formula & space group & case & method & remark & result \\
\hline
AlB$_{2}$Fe$_{2}$ & Cmmm & B vacancy diffusion, path: the easiest & ML-r2SCAN on a learned potential's paths & - & migration energy 0.7 eV \\
AsCdFeO$_{5}$ & P2$_{1}$2$_{1}$2$_{1}$ & - & ML-HSE06 & - & estimated energy band gap 3.5 eV \\
MgZnGe2As4 & P-1 & interstitial Au & an ML model of the study of a defect (r2SCAN, against HSE06's band edges) & further charges may be stable & defect formation energy at mid-gap under the most favorable growth conditions 1.4 eV \\
amorphous Al$_{0.5}$Zr$_{0.5}$O$_{1.07}$N$_{0.46}$/single-layer MoS$_{2}$ & - & - & ML-r2SCAN with hybrid band edges & a learned potential made the glass; this method failed a lab check & conduction-band offset (Al$_{0.5}$Zr$_{0.5}$O$_{1.07}$N$_{0.46}$ minus MoS$_{2}$) 1.7 eV \\
Au$_{3}$In deposited on SiGe(110) & - & - & ML-r2SCAN & - & interface energy per unit area 0.5 J/m^2 \\
Ca$_{2}$As$_{2}$O$_{7}$ (calcium pyroarsenate) & Pnma & - & ML-HSE06 & - & estimated energy band gap 5.3 eV \\
PbSnO$_{3}$/YScO$_{3}$ heterojunction on SrTiO$_{3}$(001) & - & - & an ML model of a dielectric-dependent hybrid with spin–orbit coupling & this method failed a lab check & valence-band offset (PbSnO$_{3}$ minus YScO$_{3}$) 0.6 eV \\
ErSb deposited on H-terminated diamond(111) & - & - & ML-r2SCAN & - & interface energy per unit area 0.1 J/m^2 \\
AlCoInLaS$_{6}$ & P3$_{2}$21 & - & ML-r2SCAN+rVV10 & - & hole effective mass 2.5 m_e \\
C$_{3}$H$_{10}$N$_{2}$O$_{3}$ & P2$_{1}$/c & - & ML-r2SCAN+rVV10 & - & B$_{0}$ 18 GPa \\
amorphous Sn28Se72 & - & - & ML-r2SCAN+D3 & a learned potential made the glass & formation energy -0.2 eV per atom \\
CuC$_{2}$OH$_{2}$Br in bilayer form & - & - & ML-r2SCAN+rVV10 & this method failed a lab check & work of adhesion 0.25 J/m^2 \\
BaC$_{2}$O$_{6}$Zn & R-3c & Ba on the Zn site (Ba$_\text{Zn}$) & ML-DD-RSH-CAM & further charges may be stable & charge-state transition level (+/0) referenced to the VBM 2.0 eV \\
TiMoSi2 & Pmc21 & - & ML-r2SCAN & - & ω$_{p}$ 2.4 eV \\
GeHf$_{2}$Si & Amm2 & neutral Hf-site vacancy (V$_\text{Hf}$), at the Hf-rich extreme & ML-r2SCAN & - & formation energy E$_{f}$ 2.6 eV \\
amorphous gallium magnesium aluminum oxide (Mg/(Ga+Mg+Al) = 0.28, Al/(Ga+Mg+Al) = 0.08) & - & - & ML-r2SCAN with HSE06's shift & a learned potential made the glass; this method failed a lab check & estimated optical gap E$_{opt}$ from Tauc extrapolation 3.6 eV \\